Surrogate-model predictions

## HfO2 (Pca21), Mo on Hf's site next to Ta on Hf's site
surrogate HSE results
complex binding energy for Mo_{Hf}^{-} + Ta_{Hf}^{0} → (Mo_{Hf}-Ta_{Hf})^{-} (> 0 is attractive): 0.33 eV